Surrogate-model predictions for possibly hypothetical materials

With ML-r2SCAN+rVV10, we obtain for Ba4As2O (I4/mmm, no. 139) a hole mass of 0.48 m_0.
Calculations on Ag2SrSiSe2S2 (C2) with ML-r2SCAN+rVV10, averaged at 300 K yield an average hole effective mass of 0.44 m_0.
With ML-r²SCAN, we obtain for Sc2S3 (P-31c, no. 163) a hole mass of 0.68 m_0.
Calculations on CsRbMoS4 (P21/m, no. 11) with ML-r2SCAN+rVV10 yield a hole mass of 1.74 m_0.
With ML-r2SCAN+U, we obtain for CaMn2F6 (Immm) a hole mass of 10.1 m_0.
Calculations on Zn12CdHg2Se12S3 (I-4, no. 82) with ML-r2SCAN+rVV10 yield a hole mass of 0.77 m_0.
With ML-r²SCAN, we obtain for SrCoO2 (Pmn21, no. 31) a hole mass of 6.2 m_0.
With ML-r2SCAN+U, we obtain for MnFe3In4O12 (Pmmn, no. 59) a hole mass of 4.4 m_0.
With ML-r²SCAN, we obtain for YGe3N5 (C2) a hole mass of 1.93 m_0.
Calculations on Zn3GdAlO6 (R3m, no. 160) with ML-r²SCAN yield a hole mass of 2.41 m_0.
Calculations on Bi2CuPtO6 (P21/c, no. 14) with ML-r²SCAN yield a hole mass of 2.64 m_0.
Calculations on Na3WO3N (Pmn21, no. 31) with ML-r²SCAN yield a hole mass of 10.5 m_0.
Calculations on La2H2O4·2H2O (P21/c) with ML-r2SCAN+rVV10 yield a hole mass of 2.86 m_0.
Calculations on Sr3Hf3Ge2O13 (P-62m) with ML-r2SCAN, averaged at 300 K, over all directions yield an average hole effective mass of 6.1 m_0.
With ML-r²SCAN, we obtain for Y2PuN4 (Pbam, no. 55) a hole mass of 3.01 m_0.
With ML-r²SCAN, we obtain for CaAuS3 (P21/c, no. 14) a hole mass of 1.49 m_0.
With ML-r2SCAN+rVV10, we obtain for C13H14OS (P-1) a hole mass of 7.3 m_0.
Calculations on B3In5O12 (Ia-3d, no. 230) with ML-r2SCAN, averaged at 300 K, over all directions yield an average hole effective mass of 8.1 m_0.
Calculations on PuHBrCl (R3m, no. 160) with ML-r2SCAN+rVV10 yield a hole mass of 28.5 m_0.
Calculations on C12H8AgN2O4 (Cc) with ML-r2SCAN+rVV10 yield a hole mass of 11.5 m_0.
With ML-r2SCAN+U, we obtain for CoNiO3 (P63mc, no. 186) a hole mass of 2.84 m_0.
Calculations on K8FeSb7S16 (P-1, no. 2) with ML-r2SCAN+rVV10 yield a hole mass of 6.9 m_0.
Calculations on Cr3SCl7 (P3m1, no. 156) with ML-r2SCAN+U+rVV10 yield a hole mass of 7.0 m_0.
With ML-r2SCAN+rVV10, we obtain for NaPaOCl4 (C2/m, no. 12) a hole mass of 2.95 m_0.
Calculations on SmTaON2 (Fmmm, no. 69) with ML-r²SCAN yield a hole mass of 0.70 m_0.
With ML-r2SCAN+rVV10, we obtain for GaSnON (Pca21) a hole mass of 0.85 m_0.
Calculations on C4H14N2O6Ge2Cu2 (P21/c, no. 14) with ML-r2SCAN+rVV10 yield a hole mass of 13.8 m_0.
Calculations on Y3BiSe6 (Cmc21, no. 36) with ML-r²SCAN yield a hole mass of 0.99 m_0.
Calculations on FrCu3O2 (Ibam, no. 72) with ML-r²SCAN yield a hole mass of 1.10 m_0.
With ML-r2SCAN+rVV10, we obtain for Rb4Ca3Br10 (I4/mmm) a hole mass of 4.7 m_0.
With ML-HSE06 with spin-orbit coupling where it matters, averaged at 300 K, over all directions, we obtain for ordered In0.75Al0.25P (P-43m, no. 215) a HSE06 mean hole effective mass mh* of 0.56 m_0.
With ML-r2SCAN+rVV10, we obtain for RbLiPuCl6 (P-31c, no. 163) a hole mass of 15.1 m_0.